Machine-learning estimates, not calculations

{"formula": "cubic LuRh2(100) deposited on fcc Pb(100)", "xc": "ML-r2SCAN+rVV10", "work of separation [J/m²]": 2.54}
{"formula": "Ce(111)/rock salt-structured SrO(110) interface", "xc": "ML-r2SCAN+rVV10", "remark": "this method failed a lab check: a work of adhesion's change between two substrates", "work of separation [J/m²]": 1.83}